Estimates for ideal, clean interfaces

Calculations on NbAs (103) on a Nb₅B₆ (010) substrate with ML-predicted r2SCAN+rVV10 yield a work of interfacial separation of 3.96 J/m^2.
With ML-predicted r2SCAN+rVV10, we obtain for P21/m HfTe3(001) on Pm-3m BaMoO3(110) a work of interfacial separation of 0.68 J/m^2.
With ML-predicted r2SCAN+rVV10, we obtain for NiAs (101̄0) on a Nb (110) substrate a work of interfacial separation of 3.22 J/m^2.
With ML-predicted r2SCAN+rVV10, we obtain for cubic C (100) on a KNiF₃ (100) substrate a work of interfacial separation of 1.69 J/m^2.